# Predictions of a model fitted to DFT for possibly hypothetical materials (not simulated directly)

crystal, method, interface dipole [eV]
"Fd-3m TiW(100) [bcc (100)]/P6_3mc AlN(0001)A, lattice match 3", ML-r2SCAN+rVV10, -0.35